ML estimates for known or invented materials (not simulated directly)

[ML-DFT-r2SCAN] Cs2Al2O(AsO4)2 [P-1], (1-12) surface: predicted band gap at the surface = 4.26 eV
[ML-DFT-r2SCAN] CaScBS4 [P21/m], (110) surface: predicted band gap at the surface = 1.60 eV
[ML-DFT-r2SCAN] AgCrS2 (silver chromium disulfide) [#166], (10-14) slab: predicted band gap at the surface = 1.18 eV
[ML-r2SCAN+rVV10] BaSF [C2/m], (111) surface: predicted band gap at the surface = 2.68 eV
[ML-r2SCAN+rVV10] Cs2SiSeS2(001) surface [#12]: predicted band gap at the surface = 3.08 eV
[ML-r2SCAN+U+rVV10] CrBr2 (chromous bromide) [#12], (001) slab: predicted band gap at the surface = 1.74 eV
[ML-DFT-r2SCAN] LiPtF5(110) surface [#15]: predicted band gap at the surface = 1.04 eV
[ML-r2SCAN+rVV10] HgCd7Se8 [F-43m], (100) surface: predicted band gap at the surface = 0.73 eV
[ML-r2SCAN+U] SrNi2V2O8 [R-3], (01-12) surface: predicted band gap at the surface = 2.92 eV
[ML-DFT-r2SCAN] Li5NCl2(011) surface [#71]: predicted band gap at the surface = 2.30 eV
[ML-DFT-r2SCAN] Ca4TiN4(001) surface [#2]: predicted band gap at the surface = 0.85 eV
[ML-DFT-r2SCAN] Sr(N3)Cl(31-1) surface [#11]: predicted band gap at the surface = 4.31 eV
[ML-DFT-r2SCAN] SrGe2Te5(110) surface [#15]: predicted band gap at the surface = 0.44 eV
[ML-DFT-r2SCAN] BaZrOF4(010) surface [#57]: predicted band gap at the surface = 5.20 eV
[ML-r2SCAN+U] Mg3MnO2(CO3)2 [C2/m], (001) surface: predicted band gap at the surface = 3.01 eV
[ML-DFT-r2SCAN] Ga23O27N5(-111) surface [#1]: predicted band gap at the surface = 1.88 eV
[ML-r2SCAN+rVV10] BiInSe3 [P21/m], (100) surface: predicted band gap at the surface = 0.98 eV
[ML-DFT-r2SCAN] MgZr(AsO4)2 [Cm], (601) surface: predicted band gap at the surface = 3.56 eV
[ML-DFT-r2SCAN] Y2Se3 (diyttrium triselenide) [#70], (010) slab: predicted band gap at the surface = 1.58 eV
[ML-DFT-r2SCAN] Ba2YInO5(100) surface [#36]: predicted band gap at the surface = 2.41 eV
[ML-DFT-r2SCAN] LiCdAs(110) surface [#129]: predicted band gap at the surface = 0.58 eV
[ML-DFT-r2SCAN] As2O5 [Fdd2], (110) surface: predicted band gap at the surface = 2.23 eV
[ML-DFT-r2SCAN] YbNbO4 (ytterbium orthoniobate) [#8], (110) slab: predicted band gap at the surface = 0.64 eV
[ML-DFT-r2SCAN] ScVO4 [I41/amd], (110) surface: predicted band gap at the surface = 2.84 eV
[ML-DFT-r2SCAN] HLa4CuO8(010) surface [#65]: predicted band gap at the surface = 1.11 eV
[ML-DFT-r2SCAN] GaNbO4 (gallium orthoniobate) [#2], (101) slab: predicted band gap at the surface = 3.64 eV
[ML-r2SCAN+rVV10] Al2Zn2PN5(10-1) surface [#4]: predicted band gap at the surface = 2.27 eV
[ML-r2SCAN+U] TlSr2CoO5(010) surface [#36]: predicted band gap at the surface = 1.05 eV
[ML-DFT-r2SCAN] Ag3Mg2O2(AsO4) [Cm], (010) surface: predicted band gap at the surface = 0.86 eV
[ML-DFT-r2SCAN] Ba2Li2CoO2S2(314) surface [#139]: predicted band gap at the surface = 1.32 eV
[ML-r2SCAN+U] hexagonal dirubidium hexafluoromanganate(21-30) surface: predicted band gap at the surface = 3.69 eV
[ML-DFT-r2SCAN] K3ReN3(11-1) surface [#14]: predicted band gap at the surface = 1.30 eV